{"compound": "Ni4Sb3RhO12", "space_group": "C2/m", "system": "T/K = 300", "method": "ML-r2SCAN+U", "lattice thermal conductivity κ_l in the absence of isotopic disorder [W m⁻¹ K⁻¹]": 13}
{"compound": "TaCo(102) surface", "space_group": "Pmma", "method": "an ML model of the study of adsorption in HSE06 (starting from r2SCAN's structures)", "adsorption energy E_ads of CO calculated with the HSE06 hybrid functional [eV]": -2.4}
{"compound": "melt-quenched amorphous B16Ni53Si31", "method": "ML-DFT-r2SCAN", "remark": "a learned potential made the glass", "dens. [g cm⁻³]": 6.5}
{"compound": "bcc Nb (110)/trigonal SrZn2As2 (0001) interface", "method": "ML-r2SCAN+rVV10 with HSE06 band edges", "remark": "this method failed a lab check", "n-SBH [eV]": 0.4}
{"compound": "CdSbAs", "space_group": "C2", "method": "ML-DFT-HSE06", "optical permittivity ε_opt": 16}
{"compound": "YLa4In5", "space_group": "P4/mmm", "method": "ML-DFT-r2SCAN", "plasma frequency [eV]": 3.0}
{"compound": "BaLa2Sc2O7", "space_group": "P42/mnm", "system": "K_Ba center", "method": "ML-DD-RSH-CAM", "remark": "further charges may be stable", "(0/−) charge transition level above the VBM [eV]": 1.4}
{"compound": "NaInSn2Sb4", "space_group": "I-4", "method": "ML-r2SCAN+rVV10", "valence-band hole effective mass [m_0]": 0.3}